Properties predicted by machine learning

Calculations on orthorhombic Ni3Mg (space group Imm2) with ML-r²SCAN yield a volume-normalised absorption cross-section of a small spherical particle in water over 400–700 nm of 19.1 μm²/μm³.